Crystal; Symmetry; Theory; Remark; top zone-centre optical mode [1/cm]
monoclinic Na2CeS3; No. 12; ML-r²SCAN; without LO-TO splitting; 293
orthorhombic Cs2Rb4HfTi2O9; No. 63; ML-r2SCANh; without LO-TO splitting; 867
Rh4GeSe8; R-3m; ML-r²SCAN; without LO-TO splitting; 248
Ni5Pt4; C2/m; ML-r²SCAN; without LO-TO splitting; 244
rhombohedral MnTe2F9; No. 160; ML-r2SCAN+U; without LO-TO splitting; 620
orthorhombic HfAlPd4Au4; No. 65; ML-r²SCAN; without LO-TO splitting; 257
orthorhombic Ba6Sn5TiO18; No. 65; ML-r²SCAN; without LO-TO splitting; 768
rhombohedral BiGa3(AuO3)4; No. 155; ML-r²SCAN; without LO-TO splitting; 712
triclinic KLuHBSb2O9; No. 2; ML-r²SCAN; without LO-TO splitting; 3197
orthorhombic Ba4La4Sc3Al3O19; No. 62; ML-PBE0; without LO-TO splitting; 831
tetragonal LaGa2Te3As; No. 115; ML-r2SCAN+rVV10; without LO-TO splitting; 246
orthorhombic NdScO3; No. 35; ML-r²SCAN; without LO-TO splitting; 671
YNbO3; Pnma; ML-PBEsol+U; without LO-TO splitting; 663
trigonal La3Co3Al2SnO14; No. 150; ML-r²SCAN; without LO-TO splitting; 828
hexagonal CsNa5AlP13; No. 187; ML-r²SCAN; without LO-TO splitting; 502
Si(PO4)(OH); C2/c; ML-r²SCAN; without LO-TO splitting; 3484
Ni2PtS4; P6/mmm; ML-r²SCAN; without LO-TO splitting; 379
Rb2GaAlS4; I-4; ML-r²SCAN; without LO-TO splitting; 455
monoclinic GdIrO4; No. 14; ML-PBEsol+U; without LO-TO splitting; 722
monoclinic Ag10Sn3Ge6S17; No. 8; ML-r²SCAN; without LO-TO splitting; 370
tetragonal Cu4Si3O10; No. 141; ML-r2SCAN+U; without LO-TO splitting; 1094
monoclinic Ba3ZnIrO6; No. 15; ML-PBEsol+U; without LO-TO splitting; 616
IO2F; I4/mmm; ML-r2SCAN+U; without LO-TO splitting; 777
trigonal Sr3Hf2TiO9; No. 164; ML-r²SCAN; without LO-TO splitting; 853
triclinic CoGa2SnO6; No. 2; ML-r2SCAN+U; without LO-TO splitting; 724
triclinic PbGd6O4(TaO4)4; No. 2; ML-HSE06; without LO-TO splitting; 872
tetragonal MgAu2S2; No. 92; ML-r2SCAN+rVV10; without LO-TO splitting; 377
orthorhombic K2TiP2; No. 72; ML-r2SCAN+rVV10; without LO-TO splitting; 430
orthorhombic Ni6P3O; No. 36; ML-r2SCAN+rVV10; without LO-TO splitting; 549
rhombohedral Na2K2HgSb2; No. 166; ML-r2SCAN+rVV10; without LO-TO splitting; 213
Al2VGaO7; R3m; ML-r²SCAN; without LO-TO splitting; 984
RbSrBO3; P213; ML-PBEsol; without LO-TO splitting; 1289